Surrogate-model predictions

## Na(110)/Mo-terminated Mo2B(001) stack
ML-estimated r2SCAN+rVV10 results
remark: this method has passed no lab check, and failed one on pairs that react
work of separation W_sep: 1.43 J/m2